compound, theory, remark, result
Ge0.90625Si0.09375/GaSb0.3125As0.6875 interface on a (001) ZnSe substrate, ML-HSE06 + spin-orbit coupling, this method failed a lab check, barrier height for electrons going from Si0.09375Ge0.90625 to GaAs0.6875Sb0.3125 0.03 eV
Ga0.75Al0.25N/ZnO interface on a (0001) AlN substrate, ML-HSE06 + spin-orbit coupling, this method failed a lab check, barrier height for electrons going from Al0.25Ga0.75N to ZnO -0.75 eV
Al0.875In0.125As/Al0.625Ga0.375As0.875Sb0.125 interface on a (110) Ge substrate, ML-HSE06 + spin-orbit coupling, this method failed a lab check, barrier height for electrons going from In0.125Al0.875As to Al0.625Ga0.375As0.875Sb0.125 0.10 eV
Ga0.3125Al0.6875N/AlSb interface on a (0001) GaN substrate, ML-HSE06 + spin-orbit coupling, this method failed a lab check, barrier height for electrons going from Al0.6875Ga0.3125N to AlSb -0.67 eV
Ge0.75Si0.25/Mg0.1875Zn0.8125Se interface on a (110) Si0.75Ge0.25 substrate, ML-HSE06 + spin-orbit coupling, this method failed a lab check, barrier height for electrons going from Si0.25Ge0.75 to Zn0.8125Mg0.1875Se 0.07 eV
Al0.8125In0.1875Sb/Ga0.6875In0.3125Sb interface on a (001) GaSb substrate, ML-HSE06 + spin-orbit coupling, this method failed a lab check, barrier height for electrons going from In0.1875Al0.8125Sb to In0.3125Ga0.6875Sb -0.56 eV
In0.4375Ga0.5625As0.75P0.25/Al0.5In0.5As interface on a (001) InP substrate, ML-HSE06 + spin-orbit coupling, this method failed a lab check, barrier height for electrons going from In0.4375Ga0.5625As0.75P0.25 to In0.5Al0.5As 0.38 eV
In0.6875Al0.3125As0.3125P0.6875/Al0.625Ga0.375As0.375Sb0.625 interface on a (001) GaAs substrate, ML-HSE06 + spin-orbit coupling, this method failed a lab check, barrier height for electrons going from In0.6875Al0.3125As0.3125P0.6875 to Al0.625Ga0.375As0.375Sb0.625 0.04 eV